Estimates, from a fitted model

Columns: ML-estimated band-gap energy [eV]; ML-estimated bulk modulus B [gigapascals]; ML-estimated room-temperature thermal conductivity [W/mK]; ML-estimated average atomic volume [Å³ per atom]; ML-estimated θ_D [K]
Ca<sub>0.95</sub>La<sub>0.05</sub>SnO<sub>3</sub> is 4.68 170 4.0 12.48 550
Pb<sub>0.95</sub>Sn<sub>0.05</sub>In<sub>6</sub>Te<sub>10</sub> is 0.91 25 0.61 35.0 154
Mg2Zn0.9Cd0.1N2 (I4/mmm) is 2.14 110 5.8 12.47 541
HfO<sub>1.5</sub>S<sub>0.5</sub> is 4.23 180 5.9 13.28 405
Fe<sub>1.06</sub>Cr<sub>0.94</sub>O<sub>3</sub> is 1.73 210 10 9.88 620
Ba<sub>2</sub>Ge<sub>2</sub>MnOS<sub>6</sub> is 3.15 45 1.1 25.2 244
LiHfSeF is 1.63 90 4.0 14.54 327
tetragonal Li<sub>0.09</sub>Ag<sub>0.91</sub>AlSe<sub>2</sub> (I-42d, No. 122) is 2.66 56 0.65 23.8 213
Cs3WF6 is 3.20 28 0.9 22.3 172
CaTe<sub>1.5</sub>Se<sub>1.5</sub> is 0.80 36 5.6 28.2 195
trigonal Ba<sub>1.724</sub>H<sub>2.447</sub>I<sub>0.1</sub>Cl<sub>0.9</sub> (P-3m1, No. 164) is 3.13 29 1.8 21.5 237
Cd<sub>4</sub>S<sub>3</sub>Br<sub>2</sub> is 2.54 38 1.1 24.8 181
W0.95P0.05S2 is 2.11 56 76 17.98 251
Bi<sub>2</sub>FeKO<sub>5</sub> is 2.03 56 1.7 15.85 258
Cd<sub>0.66</sub>Hg<sub>0.34</sub>Se is 0.87 52 1.4 28.3 166
Cd<sub>7</sub>(SiS<sub>3</sub>)<sub>5</sub> is 2.96 42 1.5 22.2 248
K<sub>3</sub>B<sub>12</sub>H<sub>12</sub>Br is 5.82 23 2.1 11.70 377
Li0.94Na0.06InTe2 is 1.76 27 2.4 32.3 169
Bi<sub>1.2</sub>Sb<sub>0.8</sub>O<sub>3</sub> is 2.86 42 1.3 16.56 238
EuDyCuS<sub>3</sub> is 1.87 59 1.4 21.7 266
rhombohedral K<sub>2</sub>ZrSnO<sub>6</sub> (R3, No. 146) is 4.00 130 5.9 13.83 526
triclinic Na<sub>2</sub>CuGe<sub>4</sub>O<sub>10</sub> (P-1, No. 2) is 3.15 63 3.6 12.62 385
Ge<sub>0.01</sub>Pb<sub>0.99</sub>S is 0.43 53 2.1 26.1 189
rhombohedral CsSn<sub>0.2</sub>Ge<sub>0.8</sub>Br<sub>3</sub> (R3m, No. 160) is 2.35 15 0.38 36.4 140